A fitted model's guesses for materials that may not exist (not simulated directly).

[ML-r2SCAN+rVV10] Ca1 Se5 Sn2 (#59): electron effective mass along c = 0.4 m_0
[ML-r2SCAN] Cs2 Os2 Pd4 Rb2 Si3 (#57): E_coh with spin-orbit coupling = 4.0 eV/atom
[ML-r2SCAN+rVV10] Ga1 P1 Se1 (#62): Θ_D = 245 K
[ML-HSE06] Cu1 Ho2 K1 O4 (#164): refractive index = 1.9
[ML-r2SCAN+rVV10] Ba1 La2 Te4 (#122), T = 300 K: heat-capacity-weighted anharmonic linewidth (% of frequency) = 1.5
[ML-r2SCAN] Ca3 Cu2 Sb3 (#166): atomic volume = 26 Å³/atom
[ML-r2SCAN and HSE06] As2 Ba1 Cr6 Mn7 S20 (#2): integrated intensity of the strongest infrared absorption band = 1437 km/mol
[ML-r2SCAN] Cl1 H1 I2 K2 O6 (#29): non-SOC r2SCAN band gap = 3.5 eV
[ML-r2SCAN] CdTiGe2O7 (C2): (e_31,f²/ε)_max = 16.4 GPa
[ML-HSE06] Ge1 S6 Sc1 Ta1 (#102): refractive index = 2.8
[ML-r2SCAN] SrNiIrSn2 (P4/mmm): λ at the reflectance dip = 472 nm
[ML-r2SCAN+U] Fe2 O13 Ta4 (#20): electron effective mass along c = 11 m_0